formula & theory & remark & result \\
\hline
CuPd(110) bonded to Ca-terminated orthorhombic perovskite-structured CaSnO₃(010) & ML-r2SCAN+rVV10 with HSE06 band edges & - & electron Schottky barrier 1.05 eV \\
SrZr0.75Sn0.25O3/KNbO3 on SrSnO3(001) & an ML model of a dielectric-dependent hybrid + SOC & this method failed a lab check & valence band lineup (SrZr₀.₇₅Sn₀.₂₅O₃ measured from KNbO₃) -0.68 eV \\